Learned estimates of DFT results for possibly hypothetical materials (not calculations)

ML-HSE06 + SOC predicts that the CdSe0.125Te0.875–Cd0.3125Mg0.6875Te heterointerface on a (001) CdTe substrate (remark: this method failed a lab check) has a conduction-band edge of Cd0.3125Mg0.6875Te above that of CdSe0.125Te0.875 of 0.78 eV.